Surrogate-model predictions (not simulated directly)

[ML-r²SCAN] Rb2NaInF6 (space group Pbcn): direction-averaged phonon thermal conductivity of the isotopically pure crystal at 300 K from the Boltzmann transport equation with r2SCAN = 0.95 W/(m K)
[ML-r2SCAN+rVV10] Ba3NpAs3O (space group Pnma), at 300 K: lattice contribution to thermal conductivity in the isotopically pure limit = 1.94 W/(m K)
[ML-r²SCAN] Rb2TlAgGe4 (space group P-4), temperature: 300: direction-averaged phonon thermal conductivity of the isotopically pure crystal at 300 K from the Boltzmann transport equation with r2SCAN = 0.59 W/(m K)
[ML-r²SCAN] Ge2ON2 (space group Imm2): direction-averaged phonon thermal conductivity of the isotopically pure crystal at 300 K from the Boltzmann transport equation with r2SCAN = 69 W/(m K)
[ML-r2SCAN+U] Na2CoGeO4 (space group Pmn21), at a temperature of 300 K: lattice contribution to thermal conductivity in the isotopically pure limit = 9.3 W/(m K)
[ML-r2SCAN+rVV10] CdAlGeAs3 (space group C2), at a temperature of 300 K: lattice contribution to thermal conductivity in the isotopically pure limit = 9.9 W/(m K)
[ML-r2SCAN+U+rVV10] Ra2SrMoO6 (space group R-3c), at 300 K: lattice contribution to thermal conductivity in the isotopically pure limit = 1.33 W/(m K)
[ML-r²SCAN] PbZrO3 (PZO) (space group Pba2): direction-averaged phonon thermal conductivity of the isotopically pure crystal at 300 K from the Boltzmann transport equation with r2SCAN = 1.68 W/(m K)
[ML-r2SCAN+rVV10] Ba42Si3Bi7P25 (space group P21), at a temperature of 300 K: lattice contribution to thermal conductivity in the isotopically pure limit = 0.62 W/(m K)
[ML-r²SCAN] Ga2Cu2PoTe2S (space group Pmn21), at 300 K: lattice contribution to thermal conductivity in the isotopically pure limit = 4.5 W/(m K)
[ML-r²SCAN] Ag2KAlAs2 (space group C2/m), at a temperature of 300 K: lattice contribution to thermal conductivity in the isotopically pure limit = 0.75 W/(m K)
[ML-r²SCAN] Cd3BeO4 (space group I-42m): direction-averaged phonon thermal conductivity of the isotopically pure crystal at 300 K from the Boltzmann transport equation with r2SCAN = 6.4 W/(m K)